arsenopyrite-type FeAsSe, (100) surface, from the bulk band edges by ML-HSE => ionization potential (IP) 5.66 eV
Rb4HfSe4 (P4_2/nmc), (101) surface by ML-r2SCAN+rVV10 => ionization potential (IP) 4.04 eV
HfO2 (P4_2/mnm), Hf_{i} defect by ML-HSE (remark: further charges may be stable) => trap level E_t − E_v (0/+) 4.88 eV
tetragonal Pt2Si(101)/body-centered cubic Ta(110) stack, lattice match 2 by ML-r2SCAN+rVV10 (remark: this method failed a lab check) => ideal work of separation 4.09 J m⁻²
a-Al0.95La0.05Ox by ML-HSE (remark: a learned potential made the glass) => predicted band gap including tail states 5.27 eV
trigonal Ta2C(01-11)/trigonal SrMg2Sb2(10-11) stack by ML-r2SCAN+rVV10 (remark: this method failed a lab check) => ideal work of separation 1.33 J m⁻²
amorphous As66Ta26Sc8 oxide by ML-r²SCAN (remark: a learned potential made the glass) => ΔE_f -2.30 eV per atom
amorphous Mo78Nb22 oxynitride with 39% N by ML-r2SCAN with HSE06's shift (remark: a learned potential made the glass; this method failed a lab check) => predicted E_g (Tauc) 2.97 eV